an ML model of the study of a defect (r2SCAN, against HSE06's band edges) predicts that the point defect H_{i} in Li2HgO2 (R-3m, #166) (remark: further charges may be stable) has a defect formation energy (DFE) with EF at the center of the band gap, under defect-favoring growth conditions of 1.0 eV. ML-r2SCAN with HSE06 band edges gives the point defect V_{Hf} in HfMnSi2O7 (C2, #5) (in the growth environment that most promotes this defect) (remark: further charges may be stable) a midgap formation energy of 1.5 eV. ML-r2SCAN+rVV10 with HSE06 band edges predicts that the point defect V_{Ti} in Ag2Cu2TiS4 (I-42m, #121) (in the growth environment that most promotes this defect) (remark: further charges may be stable) has a midgap formation energy of 1.6 eV. an ML model of the study of a defect (r2SCAN+rVV10, against HSE06's band edges) predicts that the point defect H_{i} in As2Te3 (P21/c, #14) (remark: further charges may be stable) has a defect formation energy (DFE) with EF at the center of the band gap, under defect-favoring growth conditions of 1.5 eV. ML-r2SCAN with HSE06 band edges gives the point defect Li_{Sr} in Ba3Sr3Si2O10 (Pm, #6) (in the growth environment that most promotes this defect) (remark: further charges may be stable) a midgap formation energy of -0.4 eV. ML-r2SCAN+rVV10 with HSE06 band edges predicts that the point defect V_{O} in PbO (P4/nmm, #129) (in the growth environment that most promotes this defect) (remark: further charges may be stable) has a midgap formation energy of 0.5 eV. an ML model of the study of a defect (r2SCAN, against HSE06's band edges) predicts that V on Ga's site in SrGa2O4 (P21/c) (remark: further charges may be stable) has a defect formation energy (DFE) with EF at the center of the band gap, under defect-favoring growth conditions of -0.5 eV. ML-r2SCAN with HSE06 band edges predicts that the point defect Bi_{Sb} in BaSbO2I (Cmcm, #63) (in the growth environment that most promotes this defect) (remark: further charges may be stable) has a midgap formation energy of 0.2 eV.